Estimates, from a fitted model

For each compound: ML-estimated maximum zone-centre phonon frequency [cm⁻¹]; ML-estimated thermal conductivity [W m⁻¹ K⁻¹]
Mn2As0.88P1.12O7 1100 3.05
Rb2Ga2Sn3 220 1.14
LaFe2 240 8.1
CrS2 420 13.2
BaNO3Br 1400 1.30
Na2PdCl6 (sodium hexachloropalladate) 340 1.30
C12F10O 1800 2.33
YCr3(BO3)4 (yttrium chromium borate) 1300 7.6
In2SeSI2 340 0.83
Mg0.6675In0.2225B2 860 68
BaSnH6S2.4O3.6 (space group P21/c, no. 14) 2800 0.99
C2Se 1900 9.0
K4MnAs2 280 1.29
BiS0.4IO0.6 500 0.77
Sc5Y3O12 690 6.3
NdIn2As2 200 2.96
CO4Zr (space group I41/amd, no. 141) 1500 10.7
CsSm6Sn6IO24 760 2.17
YNbPb2O6 800 1.22
BaNi2S3 (space group Pnma, no. 62) 380 1.51
Ho(BO2)3 (space group C2/c, no. 15) 1400 5.7
As4CuO13Si3 1100 3.48
SrGd2NiO5 750 2.32
Gd3AlS0.0543N0.8507O0.1 390 5.8
Li2Ca2Mo3O12 950 2.23
Ba2Sb2TeO10 800 2.68
PrGaSb2 180 11.2
CaIr0.37Pt0.63O3 (space group Cmcm, no. 63) 680 4.50
La2CoO6 720 2.45
IrCO4 (space group I41md, no. 109) 1500 12.6
Sr2CaOsO6 770 2.58
CrSnTe3 250 1.20